Surrogate-model predictions

When Ni on Si's site next to interstitial Cl in diamond cubic Si (Fd-3m) is calculated with surrogate HSE06 (remark: shallow levels aren't counted), the (−/0) defect level above the top of the valence band is 1.01 eV.
When a pair made of O at an interstitial site and Pd incorporated on the C sublattice (O_{i}–Pd_{C}) in 4H-SiC is calculated with ML-HSE06, the association energy (Fermi energy at the valence band edge, > 0 is attractive) is 1.06 eV.
We ran estimated HSE06 on a pair made of Li at an interstitial site and Li at an interstitial site (Li_{i}–Li_{i}) in low quartz (SiO2) and found that its association energy (Fermi energy at the conduction band edge, > 0 is attractive) is 0.38 eV.
When a pair made of Cr at an interstitial site and Sn incorporated on the Hf sublattice (Cr_{i}–Sn_{Hf}) in monoclinic HfO2 is calculated with ML-HSE06, the association energy ((Sn_{Hf}-Cr_{i}) (q = 0) from Sn_{Hf} (q = 0) + Cr_{i} (q = 0), > 0 is attractive) is 0.34 eV.
We ran ML-estimated HSE06 on a pair made of N at an interstitial site and C incorporated on the O sublattice (N_{i}–C_{O}) in baddeleyite (ZrO2) and found that its association energy ((C_{O}-N_{i}) (q = +7) from C_{O} (q = +6) + N_{i} (q = +1), > 0 is attractive) is -0.15 eV.
We ran ML-estimated HSE06 on a pair made of Zn incorporated on the In sublattice and Te incorporated on the O sublattice (Zn_{In}–Te_{O}) in bixbyite In2O3 (remark: shallow levels aren't counted) and found that its (+/3+) defect level below the bottom of the conduction band is 1.29 eV.
When a pair made of I incorporated on the O sublattice and Hf incorporated on the La sublattice (I_{O}–Hf_{La}) in A-type La2O3 is calculated with ML-estimated HSE06 (remark: shallow levels aren't counted), the (2−/0) defect level below the bottom of the conduction band is 0.38 eV.
When a pair made of Sn incorporated on the Al sublattice and Na incorporated on the Al sublattice (Sn_{Al}–Na_{Al}) in theta-Al2O3 (C2/m) is calculated with estimated HSE06 (remark: shallow levels aren't counted), the (−/0) defect level above the top of the valence band is 1.12 eV.